The following values are all machine-learning estimates of the named functional's results, rather than calculations or measurements. Some random noise has been added.

The ML-estimated r2SCAN result for the segregation energy (minimum dopant energy over interface sites minus its energy within the semiconductor) of carbon on the Si sublattice at the interface between Os and Si(100) (remark: an idealized interface) is -0.8 eV.
At the ML-estimated HSE06 level, the binding energy (positive if they attract) (between neutral defects) for the sulfur–cobalt complex (SGe–CoSi) in zinc blende Si$_{0.5}$Ge$_{0.5}$ (atomically ordered alloy) is about 2.7 eV.
We report the ML-estimated HSE06 E_b (isolated defects minus complex) for neutral pair from neutral constituents for the As_O–Cuᵢ complex in bixbyite In₂O₃ (Ia-3, cubic) as about 1.5 eV.
What does ML-estimated HSE06 give for the binding energy Eb for neutral pair from neutral constituents (energy released on pairing) of the (Sb_{Ge} + H_{i}) complex in diamond-cubic Ge (Fd-3m)? about 0.4 eV.
The value we adopt for the ML-estimated r2SCAN segregation energy of interstitial gold at the interface between YGa6 (relaxed from COD 1523759) and SiGe(110) (remark: an idealized interface) is about -2.80 eV.
The ML-estimated HSE06 data give the association energy for neutral pair from neutral constituents (energy cost of separating the pair) for a pair made of a vacant Sn site and S incorporated on the O sublattice in α-stannous oxide as about 0.6 eV.
In this work, the impurity-modified work of separation for the Al(111)/SnO2(110) (rutile structure) interface with carbon impurities at 2.3e14 cm⁻² (remark: not checked against measurements) at the ML-estimated r2SCAN level is 1.26 J/m².
Modelling a single vanadium interstitial at the boundary between SiGe3(001) and a film of a-Dy0.6Hf0.4O1.7 (remark: an idealized interface; a learned potential made the glass) with ML-estimated r2SCAN, one finds that the bulk-to-interface transfer energy (dopant energy at the best interface site minus that in the semiconductor) is about -6.5 eV.
In the ML-estimated r2SCAN description of arsenic on the Ge sublattice at the plane of contact between Ni2P and Ge(100) (remark: an idealized interface), the interface segregation energy (lowest-energy interface site minus semiconductor bulk site) is -1.15 eV.
Our ML-estimated HSE06 estimate of the binding energy for the 1NN complex of an extra iron atom on the monolayer with boron occupying one W site in 1L WSe2 (remark: all defects neutral) is 4.26 eV.
ML-estimated HSE06 predicts the association energy (energy cost of separating the pair) for neutral pair from neutral constituents for a bismuth–magnesium defect pair (BiGe–MgGe) in Ge to be 1.5 eV.
Within ML-estimated HSE06, the binding energy (positive if they attract) (between neutral defects) for a Se vacancy paired with Mn on the Zn site (V(Se)–Mn(Zn)) in zinc(II) selenide comes to 0.9 eV.
System: a monovacancy with three Sb substituted in its first shell in diamond cubic Si (Fd-3m) with interstitial vanadium attached (remark: all defects neutral); functional: ML-estimated HSE06; binding energy of the added interstitial: 2.0 eV.
ML-estimated r²SCAN+rVV10 relaxed work of separation (impurity left on the energetically preferred surface) for a layer of Ta(110) on a substrate of Ti5Si3(10-10) (Mn5Si3 structure) with sulfur at a coverage of 0.80 ML sandwiched between them (remark: this method has passed no lab check, and failed one on pairs that react): about 1.8 J/m².
ML-estimated r²SCAN+rVV10 predicts the relaxed film-substrate work of separation for In(101) in contact with Ta2O5(111) (B-type pentoxide structure) across an interface containing 12.0 atoms of hydrogen per square nanometre (remark: this method failed a lab check: a work of adhesion's change between two substrates) to be 0.7 J/m².
For a film of Ir(001) on TiN(001) (rock salt structure) with a sheet density of 5.0e14 carbon atoms per cm² at the interface (remark: this method has passed no lab check, and failed one on pairs that react), the interfacial work of separation expected from ML-estimated r²SCAN+rVV10 is 2.4 J/m².
